Estimates, from a fitted model

Columns: ML-estimated Debye temperature θ_D [K]; ML-estimated volume per atom [Å³]
Si3Tc0.93Mo4.07: 478, 14.06
Nb0.71Hf0.29: 199, 19.28
Fe2.92Ge0.408Si0.612Te2: 223, 18.63
S0.2CuTe3.8Ir2: 159, 22.9
AgFeAs: 240, 15.91
BaBiNbO5: 314, 15.21
HoMg5Rh: 311, 21.6
Na0.79Ca0.21Cu3Ru4O12: 532, 10.11
W3Co5: 420, 12.37
Tb3Ge2Ru: 272, 22.0
RbOs2Ni2: 205, 19.45
NbV2: 319, 15.34
Cr6W6Se: 368, 14.13
Ga7Ag3S12: 275, 21.5
YbCo6P4: 467, 11.98
TbNiBN: 470, 11.77